ML estimates for materials that may not exist (not simulated directly).

triclinic IrSi$_5$P$_3$ (P1) was studied in ML-r2SCAN meta-GGA, where its lattice vibrational free energy at 298 K equals 35 meV atom⁻¹. orthorhombic Li-Y-Cd compound Li$_2$Y$_{15}$Cd$_2$ (Pbam) was studied in ML-r2SCAN meta-GGA, where its lattice vibrational free energy at 298 K equals -49 meV atom⁻¹. orthorhombic CuNb$_2$O$_5$ (copper niobium oxide) (Cmcm) was studied in ML-r2SCAN meta-GGA, where its lattice vibrational free energy at 298 K equals 32 meV atom⁻¹. Within ML-r2SCAN meta-GGA, Rb2GaAs3 (P-1) is found to have a lattice vibrational free energy at 298 K of -55 meV atom⁻¹. monoclinic AgSbW$_2$O$_8$ (C2/c) was studied in ML-r2SCAN meta-GGA, where its lattice vibrational free energy at 298 K equals 31 meV atom⁻¹. cubic SnTh$_6$As$_2$C$_8$ (I$\bar{4}$3d) was studied in ML-r2SCAN+rVV10, where its lattice vibrational free energy at 298 K equals 18 meV atom⁻¹. Within ML-r2SCAN meta-GGA, Sc2MoO6 (P42/mnm) is found to have a lattice vibrational free energy at 298 K of 46 meV atom⁻¹. Within ML-r2SCAN+rVV10, monoclinic Ge$_2$Cl$_3$KS$_3$ (P2$_1$/c) is found to have a lattice vibrational free energy at 298 K of -23 meV atom⁻¹. monoclinic Cu$_2$Sr$_3$Rb$_2$Sb$_2$S$_{10}$ (C2/m) was studied in ML-r2SCAN+rVV10, where its lattice vibrational free energy at 298 K equals -31 meV atom⁻¹. Within ML-r2SCAN meta-GGA, hexagonal LiScS$_2$ (lithium scandium sulfide) (P6$_3$/mmc) is found to have a lattice vibrational free energy at 298 K of 8 meV atom⁻¹. orthorhombic Tl$_2$P$_4$O$_{13}$ (C222$_1$) was studied in ML-r2SCAN meta-GGA, where its lattice vibrational free energy at 298 K equals 63 meV atom⁻¹. Within ML-r2SCAN+U, Sr2CoGaO5 (Cmc21) is found to have a lattice vibrational free energy at 298 K of 25 meV atom⁻¹. orthorhombic Ga$_5$Sc$_5$P$_6$Se$_4$O$_2$ (Pmm2) was studied in ML-r2SCAN meta-GGA, where its lattice vibrational free energy at 298 K equals 2 meV atom⁻¹. Within ML-r2SCAN+U, orthorhombic BaSr$_3$Hg$_4$O$_{16}$ (barium strontium mercury oxide) (Cmmm) is found to have a lattice vibrational free energy at 298 K of 10 meV atom⁻¹. Within ML-r2SCAN+rVV10, monoclinic PdGeTeS$_2$ (C2/m) is found to have a lattice vibrational free energy at 298 K of -18 meV atom⁻¹. Within ML-r2SCAN meta-GGA, orthorhombic VGeO (Imm2) is found to have a lattice vibrational free energy at 298 K of 13 meV atom⁻¹. Within ML-r2SCAN+rVV10, orthorhombic CsScCdTe$_3$ (cesium scandium cadmium telluride) (Cmcm) is found to have a lattice vibrational free energy at 298 K of -66 meV atom⁻¹. Within ML-r2SCAN meta-GGA, monoclinic YWN$_3$ (yttrium tungsten nitride) (C2/c) is found to have a lattice vibrational free energy at 298 K of 43 meV atom⁻¹. cubic CuTi$_2$Se$_4$ (copper titanium selenide) (Fd$\bar{3}$m) was studied in ML-r2SCAN meta-GGA, where its lattice vibrational free energy at 298 K equals -25 meV atom⁻¹. cubic IrGe$_3$ (iridium germanide) (Im$\bar{3}$) was studied in ML-r2SCAN meta-GGA, where its lattice vibrational free energy at 298 K equals -23 meV atom⁻¹. Within ML-r2SCAN meta-GGA, Li2Ag2WO6 (P-1) is found to have a lattice vibrational free energy at 298 K of 30 meV atom⁻¹. Within ML-r2SCAN meta-GGA, trigonal V$_2$GeTeIr$_2$O$_{12}$ (P$\bar{3}$1c) is found to have a lattice vibrational free energy at 298 K of 54 meV atom⁻¹. Within ML-r2SCAN meta-GGA, monoclinic Nb$_3$Bi$_5$WO$_{18}$ (niobium bismuth tungsten oxide) (P2$_1$) is found to have a lattice vibrational free energy at 298 K of 25 meV atom⁻¹. monoclinic TlCuSeO$_5$H (P2$_1$/m) was studied in ML-r2SCAN+rVV10, where its lattice vibrational free energy at 298 K equals 50 meV atom⁻¹.